Machine-learning estimates, not calculations

When the -3 state of interstitially diffusing N in rock-salt MgO is calculated with ML-predicted r2SCAN, the diffusion barrier is 1.97 eV.
We ran estimated HSE06 on a nearest-neighbor pair of a hydrogen interstitial and lithium on the boron site in c-BN and found that its binding energy in the neutral charge state is 5.9 eV.
When vacancy-assisted W on Si sites (with V_Si) [-1] in 4H-SiC is calculated with ML-predicted r2SCAN, the migration barrier is 3.87 eV.
When a complex of Nb on the Zr sublattice and Sn occupying one Zr site at nearest-neighbour separation in monoclinic ZrO2 (P21/c) is calculated with ML-predicted HSE06 (remark: shallow levels aren't counted), the -2/-3 thermodynamic level below the CBM is 0.42 eV.
When the first-neighbour pair formed by a single W atom replacing Ge and substitutional B on the Ge site in quartz-type GeO2 is calculated with ML-HSE06 (remark: shallow levels aren't counted), the ε(+2/+1) measured down from the conduction band edge is 5.34 eV.
We ran ML-predicted HSE06 on a nearest-neighbor pair of a Co_i interstitial and substitutional nitrogen on the oxygen sublattice in rhombohedral LaAlO3 and found that its pair binding energy at total charge +6 is -0.85 eV.
We ran surrogate HSE06 on a Ga_Be substitution next to a V_Be vacancy in alpha-BeO (remark: shallow levels aren't counted) and found that its ε(+2/+1) − E_V is 0.43 eV.
We ran ML-r2SCAN on vacancy-mediated Br_O (V_O partner) in the +1 charge state in HfO2 (Pca21) (polar orthorhombic) and found that its energy barrier for diffusion (excluding formation) is 2.7 eV.
We ran ML-r2SCAN on zirconium hopping via vacancies in GaP (F-43m) (zinc-blende, on Ga's site, paired with a vacancy of Ga, charge -2) and found that its hopping barrier for long-range diffusion is 2.13 eV.
We ran ML-estimated HSE06 on a complex of interstitial Fe and a Li_i interstitial in diamond cubic Si (Fd-3m) and found that its binding energy (positive if they attract) (Fermi level at mid-gap) is 0.01 eV.
When a nearest-neighbor pair of O on the Se site and substitutional Fe on the Zn sublattice in zinc-blende ZnSe is calculated with ML-HSE06, the reaction energy gain for Fe_Zn(0) + O_Se(0) → Fe_Zn–O_Se(0) is 0.22 eV.
When the nearest-neighbour pair of the Cl_i defect and the Nb_Mo substitutional defect in bulk 2H-MoS2 is calculated with ML-predicted HSE06 (remark: shallow levels aren't counted), the 0/-1 charge-state transition energy above the VBM is 1.28 eV.
We ran ML-HSE06 on the W monovacancy as a nearest neighbour of a single B atom replacing W in 2H-WSe2 (remark: shallow levels aren't counted) and found that its ε(-1/-2) − E_V is 0.74 eV.
When a complex of one C atom in place of a host As atom and the La_Ga substitutional defect at nearest-neighbour separation in zinc-blende GaAs is calculated with surrogate HSE06, the binding energy at E_F = mid-gap is 0.39 eV.
We ran estimated HSE06 on the Nb_Ga-H_i complex in β-Ga2O3 (remark: shallow levels aren't counted) and found that its (+3/+2) level measured from the valence band maximum is 2.5 eV.
When an interstitial Mn atom paired with one As atom in place of a host N atom at nearest-neighbour distance in wurtzite GaN (P63mc) is calculated with ML-predicted HSE06 (remark: shallow levels aren't counted), the transition level below conduction band (+1/0) is 0.76 eV.
We ran estimated r2SCAN on I(O) diffusing via V(O) carrying total charge +3 in TiO2 (P42/mnm) (rutile) and found that its migration energy is 1.89 eV.
We ran surrogate HSE06 on P on the Si sublattice immediately neighbouring the Zn_Si substitutional defect in α-quartz SiO2 and found that its binding energy evaluated at the conduction band's bottom is -0.52 eV.
We ran surrogate DFT-HSE06 on the complex formed by a Na interstitial defect and a vanadium interstitial defect in beta-trisilicon tetranitride (P6₃/m, hexagonal) and found that its pairing energy (positive means attraction) for neutral pair from neutral constituents is 1.88 eV.
When N(i)^0 in wurtzite ZnO is calculated with ML-estimated r2SCAN, the activation energy for migration is 1.73 eV.
We ran ML-r2SCAN on migration of interstitial Ta in YOF (R-3m) (rhombohedral, charge 0) and found that its long-range migration barrier is 1.73 eV.
We ran ML-predicted HSE06 on a complex of a vacancy on the Ga site and a N interstitial in CuAu-I ordered InGaAs2 (P-4m2) (an ordered alloy) and found that its binding energy (positive if they attract) (Fermi level at mid-gap) is 1.68 eV.
We ran ML-predicted r2SCAN on the Fe interstitial in the +2 charge state in HfZrO4 (ordered ferroelectric) and found that its kinetic barrier to long-range diffusion is 2.33 eV.
When a complex of Y replacing an In atom and a N atom at an interstitial site in bixbyite In2O3 is calculated with surrogate HSE06 (remark: shallow levels aren't counted), the (+1/0) level measured from the valence band maximum is 1.99 eV.